Values estimated by a neural network.

[ML-HSE06] Ga3ScAs4 [P-43m], Sn substituting for As (Sn_As) (remark: further charges may be stable): E(0/-1) - E_VBM = 0.56 eV
[ML-HSE06] Mg2(YO3)Br [Pnma], Br vacancy (remark: further charges may be stable): E(0/-1) - E_VBM = 4.78 eV
[ML-r2SCAN+rVV10 with HSE06 band edges] Ca9As2Se6 [Cmcm], antisite Se on the Ca sublattice (Se_Ca) (remark: further charges may be stable): E(0/-1) - E_VBM = 0.98 eV
[ML-r2SCAN with HSE06 band edges] ScAl7N8 [Cm], Mg substituting for Al (Mg_Al) (remark: further charges may be stable): E(0/-1) - E_VBM = 1.01 eV
[ML-r2SCAN with HSE06 band edges] CuScOS [P4/nmm], Cu on O's site (remark: further charges may be stable): E(0/-1) - E_VBM = 1.58 eV
[ML-r2SCAN with HSE06 band edges] La3SbO3 [C2/m], interstitial O (remark: further charges may be stable): E(0/-1) - E_VBM = 0.07 eV
[ML-r2SCAN with HSE06 band edges] AgMgAsO4 [Pnma], antisite Ag on the Mg sublattice (Ag_Mg) (remark: further charges may be stable): E(0/-1) - E_VBM = 1.66 eV
[ML-r2SCAN with HSE06 band edges] Tm3B5O12 [Pmna], Si on B's site (remark: further charges may be stable; 4f levels left out): E(0/-1) - E_VBM = 6.48 eV
[ML-r2SCAN+rVV10 with HSE06 band edges] BaSc2Te4 [Pnma], N substituting for Te (N_Te) (remark: further charges may be stable): E(0/-1) - E_VBM = 0.01 eV
[ML-HSE06] BaCeAgSe3 [Cmcm], interstitial Ba (Ba_i) (remark: further charges may be stable): E(0/-1) - E_VBM = 2.02 eV
[ML-DD-RSH-CAM] magnesium orthogermanate (Mg2GeO4) [I-42d], Li substituting for Mg (Li_Mg) (remark: further charges may be stable): E(0/-1) - E_VBM = 3.19 eV
[ML-r2SCAN+rVV10 with HSE06 band edges] SnSe2 [P21/c], Sb on Sn's site (remark: further charges may be stable): E(0/-1) - E_VBM = 1.39 eV
[ML-r2SCAN with HSE06 band edges] Cd4BeS5 [I-4], S-site vacancy (V_S) (remark: further charges may be stable): E(0/-1) - E_VBM = 2.69 eV
[ML-r2SCAN with HSE06 band edges] silver thioarsenate (Ag3AsS4) [Pmn2_1], Cl substituting for S (Cl_S) (remark: further charges may be stable): E(0/-1) - E_VBM = 0.86 eV
[ML-HSE06] SrZrV2O8 [I-4m2], Gd substituting for Zr (Gd_Zr) (remark: further charges may be stable; 4f levels left out): E(0/-1) - E_VBM = 0.52 eV
[ML-HSE06] Sr2HgP2 [I4/mmm], antisite P on the Sr sublattice (P_Sr) (remark: further charges may be stable): E(0/-1) - E_VBM = 0.80 eV